Q: What does ML-DFT-r2SCAN give for amorphous As90Al10 oxide (remark: a learned potential made the glass)?
A: The formation energy is -1.92 eV/atom.

Q: What does ML-DFT-r2SCAN give for glassy SiO2–SrO (89 mol% SiO2, 11 mol% SrO) (remark: a learned potential made the glass)?
A: The formation energy is -2.96 eV/atom.

Q: What does ML-r²SCAN+D3 give for amorphous As37Ge28Si6Se29 (remark: a learned potential made the glass)?
A: The formation energy is -0.03 eV/atom.

Task: estimate the ML-DFT-r2SCAN result for glassy Si0.63Mg0.37O0.81N0.54 (remark: a learned potential made the glass).
Answer: formation energy -2.13 eV/atom

Task: estimate the ML-DFT-r2SCAN result for glassy Si0.58La0.42O0.9N0.6 (remark: a learned potential made the glass).
Answer: formation energy -2.51 eV/atom

Q: What does ML-DFT-r2SCAN give for amorphous Al41Ta32S18La9 oxide (remark: a learned potential made the glass)?
A: The formation energy is -2.99 eV/atom.

Q: What does ML-DFT-r2SCAN give for glassy SiO2–Ta2O5–Al2O3 (91.9 mol% SiO2, 5.4 mol% Ta2O5, 2.7 mol% Al2O3) (remark: a learned potential made the glass)?
A: The formation energy is -2.93 eV/atom.

Q: What does ML-r²SCAN+D3 give for amorphous Te18Ga5Sb13Se64 (remark: a learned potential made the glass)?
A: The formation energy is -0.08 eV/atom.